Estimates for ideal, clean interfaces

Crystal & Theory & Remark & Work of separation [J/m²] \\
\hline
Pm-3m FeRh(100) on Pmn21 WTe2(001) & estimated r2SCAN+rVV10 & - & 1.6 \\
hexagonal Zr(0001) deposited on cubic HfN(100) & estimated r2SCAN+rVV10 & - & 3.1 \\
R-3m As(0001) on Fddd RuAl2(111) & estimated r2SCAN+rVV10 & this method failed a lab check: work of separation & 1.3 \\
orthorhombic PdSi(111) deposited on cubic Cu(110) & estimated r2SCAN+rVV10 & - & 2.9 \\
cubic HoHg(110) deposited on cubic CaS(100) & estimated r2SCAN+rVV10 & this method failed a lab check: work of separation & 0.9 \\
Pm-3m TiRe(100) on Cmcm NbB(001) & estimated r2SCAN+rVV10 & - & 6.1 \\
tetragonal Ta$_{2}$B(101) deposited on hexagonal Dy(10$\bar{1}$0) & estimated r2SCAN+rVV10 & - & 3.4 \\
hexagonal YCu$_{5}$(10$\bar{1}$0) deposited on tetragonal Ca$_{4}$P$_{2}$O(110) & estimated r2SCAN+rVV10 & this method failed a lab check: work of separation & 1.4 \\
P42/mnm CrO2(110) on P-3m1 CaCd2As2(0001) & estimated r2SCAN+rVV10 & this method failed a lab check: work of separation & 1.1 \\
monoclinic TiO(20$\bar{1}$) deposited on tetragonal GeO$_{2}$(100) & estimated r2SCAN+rVV10 & this method failed a lab check: work of separation & 2.3 \\
Nb(110)/ZnTiO$_{3}$(0001) (ilmenite type) & estimated r2SCAN+rVV10 & this method failed a lab check: a work of adhesion's change between two substrates & 1.7 \\
Cmce CoGe2(201) on C2/c Pd5B2(100) & estimated r2SCAN+rVV10 & - & 2.7 \\
tetragonal ThCl$_{4}$(101) deposited on cubic K$_{2}$Te(110) & estimated r2SCAN+rVV10 & - & 0.4 \\
cubic HfIr$_{3}$(100) deposited on cubic YbIn(111) & estimated r2SCAN+rVV10 & - & 3.5 \\
Fm-3m Yb(111) on Pm-3m CuAu3(111) & estimated r2SCAN+rVV10 & - & 2.8 \\
monoclinic CuAl(11$\bar{2}$) deposited on hexagonal V$_{2}$AlC(10$\bar{1}$0) & estimated r2SCAN+rVV10 & - & 2.6 \\
P-3m1 BaMg2As2(0001) on F-43m AlAs(111)B & estimated r2SCAN+rVV10 & - & 1.3 \\
cubic FeRh(110) deposited on cubic Mo(111) & estimated r2SCAN+rVV10 & - & 4.1 \\
hexagonal CaP(10$\bar{1}$0) deposited on monoclinic Ta$_{2}$O$_{5}$(100) & estimated r2SCAN+rVV10 & - & 1.4 \\
cubic YB$_{12}$(100) deposited on cubic TiIr$_{3}$(110) & estimated r2SCAN+rVV10 & - & 4.9 \\
P63mc AlN(10-10) on R-3c MgCO3(10-14) & estimated r2SCAN+rVV10 & - & 1.2 \\
orthorhombic SrRuO$_{3}$(100) deposited on cubic Rb$_{3}$AuO(110) & estimated r2SCAN+rVV10 & this method failed a lab check: work of separation & 1.9 \\
cubic Nb(110) deposited on orthorhombic IrGe(001) & estimated r2SCAN+rVV10 & - & 4.1 \\
P6/mmm YGa2(10-11) on P-3m1 Ge2Sb2Te5(0001) & estimated r2SCAN+rVV10 & this method failed a lab check: work of separation & 0.8 \\
cubic Ag(100) deposited on cubic SrSe(100) & estimated r2SCAN+rVV10 & this method failed a lab check: work of separation & 0.7 \\
tetragonal Hf$_{2}$Si(101) deposited on rhombohedral NaTlO$_{2}$(10$\bar{1}$4) & estimated r2SCAN+rVV10 & this method failed a lab check: work of separation & 3.4 \\
orthorhombic SrZrO$_{3}$(001) deposited on orthorhombic CaPtO$_{3}$(110) & estimated r2SCAN+rVV10 & - & 2.1 \\
hexagonal Ru(10$\bar{1}$0) deposited on tetragonal CuAu(110) & estimated r2SCAN+rVV10 & - & 3.9 \\
tetragonal TaAs(101) deposited on cubic Pt(110) & estimated r2SCAN+rVV10 & - & 4 \\
TiSi$_{2}$(010) (Cmcm) deposited on tetragonal TiGa$_{3}$(101) & estimated r2SCAN+rVV10 & - & 3.1 \\
Fm-3m Rh(110) on P4/mmm TaRu(101) & estimated r2SCAN+rVV10 & - & 5.4 \\
orthorhombic TaB(010) deposited on tetragonal CaWO$_{4}$(001) & estimated r2SCAN+rVV10 & this method failed a lab check: work of separation & 2.1 \\